# Machine-learning estimates for possibly hypothetical materials (not calculations)

Al4 Cd3 Fe4 Mn1 S16 [P4̄2m]
functional: ML-HSE06 hybrid DFT
site magnetic moment (max.): 4.1 μB